Estimates, from a fitted model

For each compound: ML-estimated electron affinity χ [eV]; ML-estimated formation enthalpy [eV atom⁻¹]; ML-estimated thermal conductivity [W/(m K)]
SrHf2SiAg2Se8 3.84 -1.1 0.486
Ba4GeI3Cl 2.20 -1.8 0.57
RbBiC4O4N4 2.44 -0.64 1.58
SeO 4.14 -0.55 3.74
Zn0.28Sn1.72N2 4.27 0.01 8.9
Zn1.2Sn0.8O2 3.41 -1.6 3.54
Ba0.4Eu0.6S 2.53 -2.5 1.96
O0.35S0.65 3.61 -0.57 3.80
SrSb 2.57 -1.1 1.82
Ru0.96Rh0.04S1.9 4.57 -0.69 17.0
InH6C2TeBr3 3.46 -0.28 0.98
Zn2Fe2SiSe6 4.39 -0.61 1.98
Rb3AlP2 (P-3m1) 0.94 -0.64 1.09
Hf0.92Zr0.08N1.2 2.34 -1.9 6.5
EuZnS2 3.28 -1.7 1.86
ZnTe0.98Se0.02 3.58 -0.61 9.1